| Crystal | Space group | Case | Method | Remark | Result |
|---|---|---|---|---|---|
| amorphous SiO2/HfO2 stack with an oxide layer whose cations are 50% actinium and 50% protactinium | - | - | ML-r2SCAN | a learned potential made the glass; this method failed a lab check; the HfO2 is largely crystalline | change in threshold voltage -0.351 V |
| tetragonal CaTiS3 | P4mm, tetragonal | titanium-on-calcium antisite, Δμ at the growth limit of lowest defect ΔHf | ML-r²SCAN with HSE06 band edges | further charges may be stable | midgap formation energy 0.07 eV |
| tetragonal CuIn2PS2 | I-4m2, tetragonal | nickel atom occupying a copper lattice site | ML-r²SCAN with HSE06 band edges | further charges may be stable | (+/0) level relative to the valence band maximum 0.68 eV |
| (110)-oriented tetragonal Mn8N surface | I4/mmm, tetragonal | - | ML-r2SCAN | - | E_vac − EF 4.17 eV |
| Pd2B/GaSb(001) metal-semiconductor junction | - | - | ML-r2SCAN | - | energy per unit interface area 0.22 J/m^2 |
| AlAsSb (50% Sb)/Al0.625Ga0.375As0.1875Sb0.8125 heterostructure on a (001) InP substrate | - | - | ML-HSE06 with spin–orbit coupling | this method failed a lab check | VBO (AlAs0.5Sb0.5 − Al0.625Ga0.375As0.1875Sb0.8125) -0.53 eV |
| monoclinic AuNb5Se8 | C2/m, monoclinic | - | ML-r2SCAN | - | rigidity modulus 32.2 GPa |
| rhombohedral TiHTeCl | R3m, rhombohedral | - | ML-HSE06 | - | estimated VBM–CBM gap 1.44 eV |